Surrogate-model predictions for known or invented materials (not calculations)

crystal, space group, theory, electron band mass [m₀]
cubic Ca3Al2F12, "Ia-3d, cubic", ML-r²SCAN+rVV10, 0.60
triclinic C9H12INO3Se, "P-1, triclinic", ML-r²SCAN+rVV10, 4.9